| Crystal | Method | Remark | Barrier height Φ_Bn [eV] |
|---|---|---|---|
| Au3In on ZnS(001) | ML-r²SCAN with HSE06 band edges | this method failed a lab check | 1.64 |
| MoN contact to GaN(000-1) | ML-r²SCAN with HSE06 band edges | this method failed a lab check | 1.45 |
| YPt2 contact to Ga2AsSb(110) | ML-r²SCAN with HSE06 band edges | this method failed a lab check | 0.10 |
| Ti2Pd contact to AlGaN2(000-1) | ML-r²SCAN with HSE06 band edges | this method failed a lab check | 1.25 |
| AgZn contact to Si(110) | ML-r²SCAN with HSE06 band edges | this method failed a lab check | 0.69 |
| MgAu contact to SiGe(100) | ML-r²SCAN with HSE06 band edges | this method failed a lab check | 0.67 |
| Y2C contact to 3C-SiC(110) | ML-r²SCAN with HSE06 band edges | this method failed a lab check | 0.71 |
| Au3Zn on InGaAs2(001) | ML-r²SCAN with HSE06 band edges | this method failed a lab check | 0.07 |